Machine-learning estimates, not calculations

compound & space group & case & functional & energy lowering upon pairing, Fe_In(+1) + v_Zn(+1) → Fe_In–v_Zn(+2) [eV] \\
\hline
InGaZnO4 & P2/m & Fe_In-V_Zn pair, an ordered alloy & ML-estimated HSE06 & -0.18 \\